formula, functional, remark, low-frequency dielectric constant
Ge₂₀.₅La₈Si₆.₂O₆₅.₃ glass, ML-r²SCAN, a learned potential made the glass, 10.1
"melt-quenched amorphous ZrBHfYOxNy (Zr:B:Hf:Y = 48:33:10:9, O:N = 71:29)", ML-r²SCAN, a learned potential made the glass, 19.1
melt-quenched amorphous Si0.1Sb0.21Te0.02Se0.67, ML-r²SCAN, a learned potential made the glass, 15.7
"melt-quenched amorphous SiCaLaBOxNy (Si:Ca:La:B = 41:34:14:11, O:N = 58:42)", ML-r²SCAN, a learned potential made the glass, 12.6
melt-quenched amorphous Al0.53Ga0.3Se0.17, ML-r²SCAN, a learned potential made the glass, 15.6
melt-quenched amorphous Ge0.32P0.48Te0.2, ML-r²SCAN, a learned potential made the glass, 21.6
melt-quenched amorphous Ti0.86Bi0.14O1.93, ML-r²SCAN, a learned potential made the glass, 33.2
melt-quenched amorphous In0.4Zn0.25Sn0.17W0.18O1.73, ML-r²SCAN, a learned potential made the glass, 15.9
melt-quenched amorphous Zr0.61Al0.28Ge0.11O1.86, ML-r²SCAN, a learned potential made the glass, 17.5
amorphous C49Si33H18 at 2.383 g/cm³, ML-r²SCAN, a learned potential made the glass, 9.1
melt-quenched amorphous Ta0.56B0.28Al0.16O2.06, ML-r²SCAN, a learned potential made the glass, 11.6
melt-quenched amorphous Hf0.76Pb0.15Zr0.09O1.85, ML-r²SCAN, a learned potential made the glass, 20.5
melt-quenched amorphous Sn0.42Al0.29Te0.29, ML-r²SCAN, a learned potential made the glass, 22.0
melt-quenched amorphous Si0.37Al0.36B0.27O1.685, ML-r²SCAN, a learned potential made the glass, 4.83
melt-quenched amorphous Ta0.53Si0.35Hf0.12O2.265, ML-r²SCAN, a learned potential made the glass, 11.0
melt-quenched amorphous Zn0.57La0.22Ba0.21O1.11, ML-r²SCAN, a learned potential made the glass, 16.3
amorphous Si46Ti26W24Hf4 oxide, ML-r²SCAN, a learned potential made the glass, 7.9
melt-quenched amorphous Al0.41Si0.36Zr0.23O1.795, ML-r²SCAN, a learned potential made the glass, 8.8
melt-quenched amorphous TiOxNy (O:N = 78:22), ML-r²SCAN, a learned potential made the glass, 35.3
melt-quenched amorphous Al0.62Ca0.2Si0.18O1.49, ML-r²SCAN, a learned potential made the glass, 8.2
melt-quenched amorphous Ge0.93W0.07O2.07, ML-r²SCAN, a learned potential made the glass, 5.81
melt-quenched amorphous In0.17Ge0.46Se0.37, ML-r²SCAN, a learned potential made the glass, 25.7
amorphous Zn83B17 oxide, ML-r²SCAN, a learned potential made the glass, 11.0
melt-quenched amorphous Sn0.47In0.42Ga0.11O1.73, ML-r²SCAN, a learned potential made the glass, 15.1